ML estimates for materials that may not exist (not first-principles results).

According to ML-r2SCAN+rVV10, amorphous La20Ga8S5Te67 (remark: a learned potential made the glass) has a formation energy of -0.6 eV/atom.
At the ML-r2SCAN+rVV10 level, tin hafnium oxide glass (Hf/(Sn+Hf) = 0.23) (remark: a learned potential made the glass) shows a formation energy of -2.2 eV/atom.
According to ML-r2SCAN+rVV10, Te₀.₆₅Zn₀.₂₉Ge₀.₀₆Ox glass (remark: a learned potential made the glass) has a formation energy of -1.3 eV/atom.
At the ML-r2SCAN+rVV10 level, iron-hydrogen glass (40 at.% Fe and 60 at.% H, 1.820 g/cm3) (remark: a learned potential made the glass) shows a formation energy of 0.1 eV/atom.
According to ML-r2SCAN+rVV10, HfYOx glass (Hf:Y = 82:18) (remark: a learned potential made the glass) has a formation energy of -3.8 eV/atom.
At the ML-DFT-r2SCAN level, amorphous Co42B40Fe18 (remark: a learned potential made the glass) shows a formation energy of 0.0 eV/atom.
At the ML-r2SCAN+rVV10 level, amorphous Sn34Se66 (remark: a learned potential made the glass) shows a formation energy of -0.3 eV/atom.
According to ML-r2SCAN+rVV10, silicon-carbon-nitrogen glass (34 at.% Si, 29 at.% C and 37 at.% N, 2.346 g/cm3) (remark: a learned potential made the glass) has a formation energy of -0.3 eV/atom.
According to ML-r2SCAN+rVV10, amorphous Zr62Ba20Ti18 oxide (remark: a learned potential made the glass) has a formation energy of -3.6 eV/atom.
At the ML-r2SCAN+rVV10 level, amorphous Zr80Ni20 oxide (remark: a learned potential made the glass) shows a formation energy of -3.4 eV/atom.
According to ML-r2SCAN+rVV10, B₀.₄₄Ge₀.₄₂Mg₀.₁₄Ox glass (remark: a learned potential made the glass) has a formation energy of -2.2 eV/atom.
At the ML-r2SCAN+rVV10 level, Si₀.₇₃Nb₀.₁₈Zr₀.₀₆Ti₀.₀₃Ox glass (remark: a learned potential made the glass) shows a formation energy of -3.0 eV/atom.